The numbers that follow are not calculations or measurements: all are machine-learned estimates of what the specified method would give. Some random noise has been added.

The dopant segregation energy obtained with estimated r2SCAN for an extra Al atom between lattice sites at the Si(110) face beneath a layer of IrSi (remark: an idealized interface) is -2.60 eV.
Estimated impurity-modified work of separation for Pt(111) in contact with CaF2(111) (fluorite structure) across an interface containing H at 11.2 atoms per nm² (remark: not checked against measurements) (estimated r2SCAN): 0.06 J/m2.
Using estimated HSE06, we find that the binding energy (separated minus paired, all defects neutral) for a single Zn adatom as a nearest neighbour of an adsorbed Sc atom in monolayer MoTe2 is 1.7 eV.
For the nearest-neighbour configuration of interstitial Pd and In occupying one Si site in SiGe, ordered as zinc blende (the real alloy is random), the neutral binding energy (referenced to the two isolated neutral defects, positive if pairing is favoured) expected from estimated HSE06 is 1.18 eV.
The table lists the estimated HSE06 pair binding energy (energy of the isolated neutral defects minus that of the neutral pair) for Li substituting for Si and the Br-on-Si substitution in adjacent positions in the Si lattice as 3.4 eV.
Within the estimated HSE06 approximation, the binding energy (drop in energy from two distant neutral defects to one neutral pair) for Sb at a site normally held by Ga next to the Hf interstitial in GaP (F-43m) takes the value 1.24 eV.
With estimated HSE06, the binding energy of the added interstitial for Pd at an interstitial site held at a complex of one vacancy and four Sb on adjoining lattice sites in silicon (remark: all defects neutral) is about 0.9 eV.
Estimated HSE06 puts the binding energy (separated minus paired, all defects neutral) for an extra Sc atom between lattice sites and the Na_i defect on neighbouring sites in SiGe, ordered as zinc blende (the real alloy is random) at about 1.0 eV.
For Pd occupying one Ge site directly beside Cd on the Ge sublattice in SiGe, ordered as zinc blende (the real alloy is random), the estimated HSE06 neutral complex binding energy is 0.4 eV.
Estimated defect-defect binding energy for C (Fd-3m) containing Cl on a host lattice site and substitutional F as nearest neighbours (remark: all defects neutral) (estimated HSE06): about 6.7 eV.
